Properties predicted by machine learning for possibly hypothetical materials.

Calculations on a tetragonal Nb₄MoSn₂Ga(103) slab (space group I4/mcm) with ML-r²SCAN yield a work function φ of 4.18 eV.
Calculations on a tetragonal Ni₈Bi₈SI(101) slab (space group P4) with ML-r²SCAN yield a work function φ of 4.31 eV.